These calculated values have been blurred a little, so none is exact

approximate HSE predicts that a complex of a H interstitial defect and F on the N site (H(i)–F(N)) in wurtzite gallium(III) nitride has a binding energy (> 0 is attractive) for Fermi energy at mid-gap of 0.35 eV.

approximate HSE predicts that a complex of La on the Al site and Hf on the Al site (La(Al)–Hf(Al)) in α-aluminium oxide has a binding energy (> 0 is attractive) for Hf(Al)^0 + La(Al)^0 ⇌ (Hf(Al)–La(Al))^0 of 0.77 eV.

approximate HSE gives a complex of B on the C site and B on the C site (B(C)–B(C)) in 4H-silicon carbide (P63mc) a binding energy (> 0 is attractive) for Fermi energy at the valence band edge of 0.94 eV.

approximate HSE predicts that a complex of Li on the Ga site and Cl on the O site (Li(Ga)–Cl(O)) in β-gallia (C2/m) has a binding energy (> 0 is attractive) for Cl(O)^+1 + Li(Ga)^-1 ⇌ (Cl(O)–Li(Ga))^0 of 1.2 eV.

approximate HSE gives C on O's site next to Nb on Hf's site in monoclinic HfO2 (P21/c) (remark: C_O–Nb_Hf(+5) may not be converged) a binding energy (> 0 is attractive) for C(O)^+4 + Nb(Hf)^+1 ⇌ (C(O)–Nb(Hf))^+5 of -0.19 eV.

approximate HSE predicts that a complex of a F interstitial defect and Sn on the In site (F(i)–Sn(In)) in bixbyite indium sesquioxide (remark: F_i can rearrange into a lower defect) has a binding energy (> 0 is attractive) for neutral defects of 2.02 eV.

approximate HSE predicts that O on N's site next to Si on Al's site in wurtzite AlN (P63mc) has a binding energy (> 0 is attractive) for O(N)^-1 + Si(Al)^+1 + e⁻ ⇌ (O(N)–Si(Al))^-1 of 1.25 eV.